All results below come from a machine-learned surrogate that estimates what the named method would give; none is a calculation or measurement. Some random noise has been added.

Evaluating the defect-pair binding energy for the nearest-neighbour configuration of a single Mn interstitial and one Ba atom in place of a host Ge atom in SiGe, ordered as zinc blende (the real alloy is random) (remark: all defects neutral) with ML-predicted HSE06 gives 2.6 eV.
For the Hf2Ga (relaxed from COD 1524524)/SiGe(001) interface with the N_i defect (remark: an idealized interface), ML-predicted r2SCAN gives the interfacial segregation energy as -3.09 eV.
Here the binding energy (cost of moving the two defects far apart, all species neutral) for substitutional Mo on the Sn site paired with the H_i defect at nearest-neighbour distance in SnO is given by ML-predicted HSE06 as about 1.7 eV.
The ML-predicted r2SCAN+rVV10 number for the film-substrate work of separation (including relaxation, with the impurity remaining on the surface where it is more stable) of Sn(100) in contact with RuSi(110) (caesium chloride structure) across an interface containing C at a dose of 5.6e14 cm^-2 (remark: this method has passed no lab check, and failed one on pairs that react) is about 1.60 J/m2.
For the Pd(111)/ZrO2(111) (baddeleyite structure) interface with a sheet density of 5.1e14 B atoms per cm² (remark: not checked against measurements), we find the ML-predicted r2SCAN work of separation after relaxation to be 1.1 J/m2.
We consider the V_O defect and La on the Ti sublattice on neighbouring sites in TiO2 (I41/amd), for which the ML-predicted HSE06 binding energy (neutral pair relative to its separate neutral parts, positive if bound) is 3.10 eV.
For an interstitial Ta atom held at the vacancy-centred Sb3V cluster in silicon (remark: all defects neutral), ML-predicted HSE06 gives the interstitial-to-cluster binding energy as 1.9 eV.
Using ML-predicted HSE06, we find that the association energy (energy released on pairing, with all species neutral) for Sb at a site normally held by Si adjacent to an interstitial Ru atom in SiGe is about -0.1 eV.
Going by ML-predicted r2SCAN+rVV10, the interfacial work of separation (both surfaces relaxed, impurity retained by the one that binds it more strongly) for Ir(111) on BaO-ended cubic perovskite-type BaSnO3(001) with a sheet density of 9.8e14 S atoms per cm² between them (remark: this method failed a lab check: a work of adhesion's change between two substrates) should be 0.5 J/m2.
For the binding energy (energy released when two neutral defects form a neutral pair) of the 1NN complex of the Bi-on-N substitution with the N monovacancy in BN (F-43m), ML-predicted HSE06 yields 2.80 eV.
In the case of an interface between Cu2As and Si(001) containing the Mo_i defect (remark: an idealized interface), the interfacial segregation energy from ML-predicted r2SCAN is -1.01 eV.
Evaluating the neutral-pair binding energy (positive when the pair is more stable than its separate neutral parts) for the nearest-neighbour configuration of the Al_i defect and Br substituting for C in C (Fd-3m) with ML-predicted HSE06 gives 0.8 eV.
ML-predicted HSE06 | S substituting for Si in the first coordination shell of a single Sc interstitial in SiGe | defect-pair binding energy (all species neutral, positive for attraction) | about 2.0 eV
The ML-predicted HSE06 value of the defect-defect binding energy for a defect pair in SiGe, ordered as zinc blende (the real alloy is random) with Ta on the Si sublattice next to one Pt atom in place of a host Si atom (remark: all defects neutral) is about 1.2 eV.
Result for a film of Cr(110) on La2O3(0001) (A-type sesquioxide structure) with Cl at an areal density of 3.7 nm^-2 at the interface (remark: this method failed a lab check: a work of adhesion's change between two substrates), ML-predicted r2SCAN+rVV10 level, relaxed separation work (lower of the values for leaving the impurity on the film or on the substrate): 1.1 J/m².
The predicted solute segregation energy (energy with the dopant at its preferred interface site less that with it in the semiconductor) for the Sb-on-Si substitution in the interfacial region of Ni2Si (Co2Si type)/SiGe(001) (remark: an idealized interface), using ML-predicted r2SCAN, is -1.2 eV.
In the case of the Zr_i defect immediately neighbouring the Co interstitial in silicon, the neutral-pair binding energy from ML-predicted HSE06 is 1.2 eV.
The value we adopt for the ML-predicted r2SCAN relaxed work of adhesion of Cd(0001) on zinc blende-type SiC(110) with O at a dose of 1.1e15 cm^-2 between them (remark: not checked against measurements) is about 1.22 J/m2.
